Approximate values from a learned model for materials that may not exist (not calculations).

| Formula | Symmetry | System | Method | Remark | Result |
|---|---|---|---|---|---|
| LiSn4Se8 | F-43m | (110) surface | ML-DFT-r2SCAN | - | surface formation energy 0.2 J/m2 |
| α-In$_{2}$Se$_{3}$ monolayer (tetrahedral In down) contacted by Re(10-10) | - | - | ML-r2SCAN+rVV10 with HSE06 band edges | this method failed a lab check | electron barrier height 0.3 eV |
| In$_{2}$AlO$_{4}$ | P2/m | - | ML-DFT-r2SCAN | - | B$_{0}$ 127 GPa |
| cubic YH$_{2}$(111) with a tetragonal PdHg(101) overlayer | - | - | ML-r2SCAN+rVV10 | this method failed a lab check | separation work 1.9 J/m2 |
| Be(0001) on Li2O(111) (antifluorite structure) | - | - | ML-r2SCAN+rVV10 | this method failed a lab check | ideal work of separation (W$_{sep}$) 0.5 J/m2 |
| Cs$_{2}$ZnSi$_{2}$S$_{6}$ | P2$_{1}$/c | - | ML-DFT-r2SCAN | - | ion-clamped dielectric constant (r²SCAN) 3.7 |
| SrCa$_{3}$Cu$_{8}$As$_{8}$ | I4/mmm | (103) surface plane | ML-DFT-r2SCAN | - | E$_{ads}$(H) from r2SCAN -0.1 eV |
| Pd5InSi | P4/mmm | neutral Pd vacancy, Pd-rich | ML-DFT-r2SCAN | - | ΔE$_{f}$ 1.4 eV |
| Rb2NaCaF6 | Fm-3m | - | ML-DFT-HSE06 | - | estimated electronic band gap 0.0 eV |
| Mg3Rh2In9 | Immm | - | ML-DFT-r2SCAN | - | E$_{f}$ -0.2 eV/atom |
| AgTaH$_{6}$ | Fm-3m | - | ML-DFT-r2SCAN | - | B$_{0}$ 74 GPa |
| Co$_{3}$Pb gate electrode on SiO$_{2}$ | - | - | ML-DFT-r2SCAN | a learned potential made the glass; this method failed a lab check | Φ$_{m}$,eff 4.1 eV |
| CuO3 | Aea2 | F on O's site | ML-r2SCAN with HSE06 band edges | further charges may be stable | acceptor ionization energy (-/0) 1.4 eV |
| Ba4P | Fdd2 | - | ML-r2SCAN+rVV10 | - | shear modulus G 6 GPa |
| K$_{4}$Mg$_{2}$OSe$_{3}$ | Cm | bromine incorporated on the oxygen sublattice | ML-DFT-HSE06 | further charges may be stable | (0/+) charge transition level above the VBM 3.3 eV |
| C2/c Y2SiO5(10-1) on Pm-3m BaZrO3(100) | - | - | ML-r2SCAN+rVV10 | this method failed a lab check | separation work 1.4 J/m2 |